Estimated by a model fitted to DFT

cubic TiIr3(110) on a monoclinic Ca3WO6(010) substrate; ML-estimated r²SCAN+rVV10 (remark: this method failed a lab check: work of separation); W_sep: 2.4 J/m²
P63/mmc Ti2GaN(0001) on P21/m ZrTe3(001); ML-estimated r²SCAN+rVV10; W_sep: 2.36 J/m²